Estimates, from a fitted model

# ML-estimated elastic constant C12 [GPa]; ML-estimated bulk modulus B [GPa]
CuHF (P4/nmm) 42.9, 45.4
V0.9Cr0.1 124, 168
Sb6.39Te0.61Mo3 74, 113
MoCV 152, 274
cubic Ti(SeO4)2 (P213) 39.6, 52
ordered CdTe0.5S0.5 43.2, 52
InP0.5As0.5O4 68, 93
ZrFeGeN (P63/mmc) 115, 169
Gd2O 48.3, 80
ordered Rh3Hg0.5Mg0.5 158, 187
Eu0.98Sr0.02O 41.6, 109
TbOF 100, 140
Cr0.1886Fe0.7544O 129, 164
Ni3Al2Ge3O12 135, 192
CaCu3Ge4Te12 23.7, 33.2
tetragonal TmMg2Co2C (I4/mmm) 61, 99
Hg0.19Mg0.81S 44.2, 59
Ta0.85Nb0.15C0.994 143, 341
Gd0.02Tm0.98Zn 52, 70
Ti(WO4)2 74, 79
Fe0.57Ni0.43 127, 153
TaSb 116, 138
cubic K2SBr6 (Fm-3m) 13.2, 16.7
Fe3Al2(GeO4)3 119, 177